Estimates, from a fitted model

Input parameters for SbSe: ML-estimated lattice thermal conductivity = 0.58 W/(m K)